Ti(0001) in contact with VC(110) | ML-r2SCAN+rVV10 (remark: this method failed a lab check) | work of separation 6.04 J/m2
K(110) on BiOCl(001) (matlockite structure) | ML-r2SCAN+rVV10 (remark: this method failed a lab check) | work of separation 0.50 J/m2
Au(001) in contact with TiAl-ended Ti₃AlC(001) | ML-r2SCAN+rVV10 (remark: this method failed a lab check) | work of separation 3.42 J/m2
Pt(001) in contact with YF₃(001) | ML-r2SCAN+rVV10 (remark: this method failed a lab check) | work of separation 0.71 J/m2